Estimates, from a fitted model

Columns: ML-estimated fundamental gap [electron volts]; ML-estimated thermal conductivity [W/(cm K)]; ML-estimated static permittivity; ML-estimated coefficient of thermal expansion [10⁻⁶/K]
Al0.45Cd0.55Sb0.31Te0.69 is 1.80 0.0202 11.3 6.4
Pb$_{0.98}$In$_{0.02}$Bi$_{2}$Te$_{4}$ is 0.22 0.0108 163 16.2
MoP$_{2}$CCl$_{12}$ is 2.70 0.0120 4.41 28.7
As$_{0.07}$P$_{0.93}$ is 0.45 0.091 11.9 10.1
Cu1.93Zn0.98Si1.03Se3.68O0.32 is 2.15 0.0134 10.0 10.1
As$_{4}$CdSi$_{2}$Zn is 1.74 0.0457 12.7 6.2
Sr3.25Ba0.75Ir3S10 is 1.19 0.0148 14.7 12.7
cubic Cs$_{1.4}$Se$_{0.6}$TeI$_{6}$ (Fm$\bar{3}$m) is 1.40 0.00347 9.2 39.7
AgCo4InSe6 is 0.83 0.0120 13.9 11.0
Si2PtN2O2 is 2.75 0.167 6.9 4.7
EuZnPCl is 1.56 0.0206 12.6 17.0
EuCu2Sn0.85Ti0.15Se4 is 1.52 0.0098 13.2 11.3
Cu$_{0.0405}$Ag$_{0.6345}$Al$_{0.62}$Ge$_{0.365}$S$_{2}$ is 2.85 0.0063 8.4 7.8
Lu$_{2}$PbMnO$_{6}$ is 1.71 0.0159 28.2 9.4
Fe$_{0.2}$Al$_{0.8}$SbSe$_{2}$O is 1.53 0.0117 18.4 11.1
Nd$_{9}$Bi$_{4}$Se$_{6}$N$_{3}$O$_{9}$ is 1.22 0.0142 43.9 13.0
La3AgGeS4.2Se2.8 is 2.33 0.0084 14.6 10.7
Cu$_{2}$CdSn$_{0.9}$Ge$_{0.1}$S$_{4}$ is 1.44 0.0295 11.0 8.8
Li$_{2}$In$_{2}$SiS$_{5.9}$Se$_{0.1}$ is 3.55 0.0207 8.7 10.3
FeOI is 1.83 0.0435 9.6 17.4
Cs2KGaI6 is 2.31 0.00379 6.4 38.3
PdSeS$_{2}$N$_{2}$F$_{6}$ is 2.74 0.0129 4.63 27.0
GaSiAgS4 is 3.44 0.0086 8.4 8.3
SrMn$_{3}$S$_{3.95}$O$_{0.05}$ is 2.19 0.0202 13.5 12.7
ReTeSe is 0.80 0.066 16.6 9.2
Er$_{3}$Co$_{3}$W$_{2}$O$_{15}$ is 1.96 0.0247 16.9 8.2
CaZrO$_{0.7}$S$_{2.3}$ is 2.49 0.0208 34.0 11.3
K4Mg(GeSe3)2 is 2.48 0.0068 8.9 24.5
Mn$_{2}$ZnSe$_{3}$I is 2.38 0.0141 9.3 10.3
Mn(NBS)$_{2}$ is 2.64 0.105 7.3 9.9
La2Ga18Sb5As15 is 0.78 0.0368 16.4 7.4
Ag2Bi2Te3Se is 0.17 0.00422 76 20.9